Calculated results with some random noise added

* monoclinic HfO2 (space group P2_1/c), defect pair of lutetium replacing hafnium and barium replacing hafnium: approximate HSE06 hybrid DFT (remark: the host may rearrange around Ba_Hf–Lu_Hf(0); the host may rearrange around Ba_Hf(+1); a lower state of Ba_Hf(+1) may be missing) binding energy of the complex (positive = bound) for Fermi level at the host's own trapped hole's level -0.16 eV
* cubic Y2O3 (space group Ia-3), defect pair of hydrogen at an interstitial site and an yttrium monovacancy: approximate HSE06 hybrid DFT binding energy of the complex (positive = bound) for (V_Y–H_i)⁴⁻ formed from V_Y³⁻ + H_i¹⁻ -0.74 eV
* hexagonal GaN, defect pair of scandium replacing gallium and indium replacing gallium: approximate HSE06 hybrid DFT binding energy of the complex (positive = bound) for n-type limit, EF = Ec 0.16 eV
* zinc-blende GaAs (space group F-43m), In on Ga's site next to In on Ga's site: approximate HSE06 hybrid DFT binding energy of the complex (positive = bound) for (In_Ga–In_Ga)⁰ formed from In_Ga⁰ + In_Ga⁰ -0.35 eV
* wurtzite AlN (space group P63mc), Hf on Al's site next to Hf on Al's site: approximate HSE06 hybrid DFT binding energy of the complex (positive = bound) for (Hf_Al–Hf_Al)¹⁺ formed from Hf_Al⁰ + Hf_Al¹⁺ 0.56 eV
* 2H-MoS2 (space group P6_3/mmc), defect pair of oxygen replacing sulfur and carbon replacing sulfur: approximate HSE06 hybrid DFT (remark: C_S–O_S(0) has its parts in two layers) binding energy of the complex (positive = bound) for p-type limit, EF = Ev -0.17 eV
* 4H-SiC, defect pair of fluorine at an interstitial site and aluminum replacing silicon: approximate HSE06 hybrid DFT binding energy of the complex (positive = bound) for (Al_Si–F_i)⁰ formed from Al_Si¹⁻ + F_i¹⁺ 1.43 eV
* β-Si3N4 (space group P63/m), Si on N's site next to Si on N's site: approximate HSE06 hybrid DFT binding energy of the complex (positive = bound) for (Si_N–Si_N)²⁺ formed from Si_N¹⁺ + Si_N¹⁺ -0.51 eV
* hexagonal GeO2, defect pair of silicon replacing germanium and phosphorus replacing germanium: approximate HSE06 hybrid DFT binding energy of the complex (positive = bound) for neutral pair from neutral constituents 0.22 eV
* alpha-Al2O3 (space group R-3c), defect pair of carbon replacing oxygen and carbon replacing aluminum: approximate HSE06 hybrid DFT (remark: a level of C_Al–C_O may be missing) binding energy of the complex (positive = bound) for (C_Al–C_O)³⁻ formed from C_Al¹⁻ + C_O²⁻ 4.24 eV
* diamond cubic Si (space group Fd-3m), defect pair of oxygen at an interstitial site and a substitutional phosphorus impurity: approximate HSE06 hybrid DFT binding energy of the complex (positive = bound) for neutral pair from neutral constituents 0.27 eV
* monoclinic ZrO2 (space group P21/c), Hf on Zr's site next to Ti on Zr's site: approximate HSE06 hybrid DFT (remark: the host may rearrange around Ti_Zr(+2)) binding energy of the complex (positive = bound) for Fermi level at the host's own trapped hole's level -0.31 eV